Surrogate-model predictions

compound; symmetry; theory; result
hexagonal La2Si3O9; P63/m; ML-HSE06 with spin-orbit coupling where it matters, averaged at 300 K, over all directions; direction-averaged hole mass from HSE06 2.50 m_e
SrPbO2; C2/c; ML-DFT-r2SCAN; hole effective mass 0.85 m_e
monoclinic aluminum tantalate (AlTaO4); C2/c; ML-DFT-r2SCAN; hole effective mass 2.27 m_e
rhombohedral CaLa2SnO6; R3; ML-DFT-r2SCAN; hole effective mass 3.3 m_e
triclinic Cs4Re6(CN)4S9; P-1; ML-r2SCAN+rVV10; hole effective mass 6.2 m_e
monoclinic Gd4AlIn4Ga7O24; Cm; ML-r2SCAN, averaged at 300 K, over all directions; ⟨mh*⟩ 4.5 m_e
triclinic Rb6UH3C4S7; P-1; ML-r2SCAN+rVV10; hole effective mass 26.6 m_e
C4HBr2NO2; P21/c; ML-r2SCAN+rVV10; hole effective mass 4.0 m_e
hexagonal CsAgGeCl6; P63/m; ML-DFT-r2SCAN; hole effective mass 5.6 m_e
monoclinic CdAsP; P2/c; ML-DFT-r2SCAN; hole effective mass 0.40 m_e
tetragonal Rb2TcCl5F; I4mm; ML-r2SCAN+rVV10; hole effective mass 3.8 m_e
C7Rb3BrFNO3; P21; ML-r2SCAN+rVV10; hole effective mass 11.6 m_e
tetragonal Sr4Zr4Ti3SiO20; I-4; an ML model of a calculation of effective masses (r2SCAN on HSE06's structure, without spin-orbit coupling); ⟨mh*⟩ 5.4 m_e
monoclinic Li3NbS4; P2/c; ML-r2SCAN+rVV10, without spin-orbit coupling, averaged at 300 K, over all directions; ⟨mh*⟩ 0.88 m_e
MgGa2O4; Pna21; ML-DFT-r2SCAN; hole effective mass 7.3 m_e
monoclinic K2Rb6MgF12; Cm; ML-DFT-r2SCAN; hole effective mass 14.2 m_e
monoclinic K2GaAs2; P21/c; ML-r2SCAN+rVV10; hole effective mass 1.87 m_e
orthorhombic antimonyl iodide (SbOI); Pnma; ML-r2SCAN+rVV10; hole effective mass 0.99 m_e
Sr3Y2WO9; C2/c; ML-DFT-r2SCAN; hole effective mass 4.1 m_e
monoclinic Ag2Te2SO4F12; Cc; ML-DFT-r2SCAN; hole effective mass 16.3 m_e
Na2TlSb; P21/m; ML-r2SCAN+rVV10; hole effective mass 0.35 m_e
K2Au(BrO3)5; P2/c; ML-DFT-r2SCAN; hole effective mass 10.3 m_e
triclinic Pa2SeCl8; P-1; ML-r2SCAN+rVV10; hole effective mass 4.3 m_e
monoclinic Li2Al2H2O3; C2/m; ML-DFT-r2SCAN; hole effective mass 2.00 m_e
monoclinic Tl2SnGeO6; P21/c; ML-r2SCAN+U, averaged at 300 K; ⟨mh*⟩ 1.67 m_e
tetragonal ZnAu2F8; P4/mcc; ML-DFT-r2SCAN; hole effective mass 3.3 m_e
orthorhombic Na2NiCl3F; Immm; ML-r2SCAN+U; hole effective mass 2.08 m_e
triclinic Au2Sr4O7; P-1; ML-DFT-r2SCAN; hole effective mass 2.33 m_e
trigonal Cs3BaCd2Br9; P-3m1; ML-r2SCAN+rVV10; hole effective mass 1.29 m_e
triclinic KGaH3; P-1; ML-DFT-r2SCAN; hole effective mass 2.01 m_e
La2SnTe5; Pnma; ML-r2SCAN+rVV10; hole effective mass 0.47 m_e
rhombohedral NaGd(CO3)2; R-3; ML-r2SCAN+U; hole effective mass 4.1 m_e